Properties predicted by machine learning for materials that may not exist:

## PtCoO₂ contact on O-terminated diamond(001)
ML-r2SCAN with HSE06 band edges results
remark: this method failed a lab check
Schottky barrier Φ_n: 3.08 eV

## ZrNi contact on GaAs(001)
ML-r2SCAN with HSE06 band edges results
remark: this method failed a lab check
Schottky barrier Φ_n: 0.50 eV